Estimates for ideal, clean interfaces

With ML-r²SCAN+rVV10, we obtain for I41/amd Mo2N(100) on R-3m RbHoS2(10-14) (remark: this method failed a lab check: work of separation) a work of separation of 1.23 J/m².
With ML-r²SCAN+rVV10, we obtain for the Ti(0001)/TiO₂(001) (brookite structure) interface (remark: this method failed a lab check: a work of adhesion's change between two substrates) a work of separation of 3.55 J/m².
With ML-r²SCAN+rVV10, we obtain for P4/mmm CuAu(110) on P4/mmm SrNb4O6(001) a work of separation of 1.45 J/m².
With ML-r²SCAN+rVV10, we obtain for the C15 YRh₂(111)/cubic Li₂Te(111) interface (remark: this method failed a lab check: work of separation) a work of separation of 1.47 J/m².